Rough figures, taken from calculations and perturbed at random.

Property: conduction band offset (AlN less GaN); system: the interface between AlN and the GaN(0001) substrate; approximate r2SCAN meta-GGA value: about 1.5 eV.
If approximate r2SCAN+rVV10 with HSE06 band edges is used for Sr3SiO5(101) covered by MgO(100), the resulting valence offset (film less substrate) is about -0.08 eV.
The binding energy (positive if they attract) (Fermi level at mid-gap) for the Cl–Na complex (ClO–NaZn) in ZnO (remark: a level of Na_Zn may be missing), according to approximate HSE06 hybrid DFT, is about 0.45 eV.
The approximate r2SCAN+rVV10 with HSE06 band edges number for the electron barrier of cubic GaN(111)A with a TiSi(001) overlayer (remark: this method failed a lab check: a barrier's change between two metals on one substrate) is 0.6 eV.
At the approximate r2SCAN meta-GGA level, the segregation energy (from the interior of Ge) for tellurium occupying the germanium site at the interface of GaAs grown on (001)-oriented germanium (1.55 x 10^14 cm^-2) is -0.2 eV.
Going by approximate HSE06 hybrid DFT, the transition level below conduction band (+4/+2) for the Cl–N complex (ClO–NO) in monoclinic Ga2O3 (remark: Cl_O–N_O(+4) may not be converged) should be about 4.14 eV.
Density functional theory with approximate r2SCAN meta-GGA puts the unrelaxed work of separation for HfTa on amorphous HfSiO4 (remark: a learned potential made the glass) at 2.5 J/m².
